A machine-learned model estimated all of the following values to approximate the stated functional; they are not calculations or measurements. Some random noise has been added.

For In(101) in contact with polar orthorhombic hafnia-type ZrO2(210) across an interface containing 9.5e14 atoms/cm² of Cl (remark: not checked against measurements), ML-estimated r2SCAN gives the relaxed work of adhesion as 0.7 J/m2.
Applied to CoAl(110)/TiO2(101) (rutile structure) with H at a dose of 5.0e14 cm^-2 between film and substrate (remark: not checked against measurements), ML-estimated r2SCAN gives the relaxed separation work (lower of the values for leaving the impurity on the film or on the substrate) as 0.87 J/m².
Density functional theory with ML-estimated r2SCAN puts the segregation energy for one N atom in an interstitial position in the interfacial region of CoSi2/Ge(111) (remark: an idealized interface) at about -1.73 eV.
For the interface segregation energy (lowest-energy interface site minus semiconductor bulk site) of interstitial Cu placed at the Zr3Si2-on-Ge(110) interface (remark: an idealized interface), ML-estimated r2SCAN yields -2.0 eV.
The ML-estimated r2SCAN data give the separation energy per unit area (after relaxation, impurity kept on the side that minimizes the energy) for an overlayer of TiN(001) on TaN(10-10) (tungsten carbide structure) with 11.9 atoms/nm² of Cl at the buried interface (remark: not checked against measurements) as 1.5 J/m2.
The ML-estimated r2SCAN result for the impurity-modified work of separation of ZnO(10-10) (wurtzite structure) coated with Re(0001), with 9.9 atoms of O per square nanometre at the boundary (remark: not checked against measurements) is 0.5 J/m2.
The predicted segregation energy per dopant atom for ScRu on Ge(001) with the Zn_i defect at the interface (remark: an idealized interface), using ML-estimated r2SCAN, is -2.5 eV.
The ML-estimated HSE06 number for the sequential binding energy (energy with which the preformed neutral cluster holds one further neutral interstitial) of the In2V cluster in Si after capturing an extra Nb atom between lattice sites is 2.0 eV.
The ML-estimated r2SCAN result for the interface segregation energy (lowest-energy interface site minus semiconductor bulk site) of the Ir2Si/Si(110) heterointerface hosting a single Se atom replacing Si (remark: an idealized interface) is -2.0 eV.
System: S at a site normally held by O and interstitial Zn in adjacent positions in the α-Al2O3 lattice; functional: ML-estimated HSE06; defect-pair binding energy (all species neutral, positive for attraction): about -0.4 eV.
Using ML-estimated HSE06, we find that the binding energy (neutral pair relative to its separate neutral parts, positive if bound) for the 1NN complex of substitutional Mo with a single Mo atom replacing Si in Si is 1.5 eV.
In this work, the relaxed work of separation for a film of W(110) on CuAl2-type Ta2B(101) with S at a dose of 6.9e14 cm^-2 at the interface (remark: this method has passed no lab check, and failed one on pairs that react) at the ML-estimated r2SCAN+rVV10 level is 2.7 J/m2.
The defect-pair binding energy for Li occupying one Sn site next to one Pd atom in place of a host Sn atom in SnO2 (remark: all defects neutral), according to ML-estimated HSE06, is about 0.57 eV.
What does ML-estimated HSE06 give for the association energy (energy released on pairing, with all species neutral) of Cr substituting for Ge and the Cr-on-Ge substitution side by side in Ge (Fd-3m)? about 2.0 eV.
For reference, the ML-estimated HSE06 defect-pair binding energy for hafnon, HfSiO4 with substitutional Be on the Si site sitting right next to the Cu-on-Si substitution (remark: all defects neutral) is 0.3 eV.
The value we adopt for the ML-estimated HSE06 defect-defect binding energy of interstitial Co and a single In atom replacing Ge on neighbouring sites in SiGe (remark: all defects neutral) is about 1.3 eV.
ML-estimated HSE06 predicts the capture energy (drop in energy on adding one neutral interstitial to the neutral cluster) for the defect in germanium made by adding the B interstitial to a single Al4V defect to be 4.17 eV.
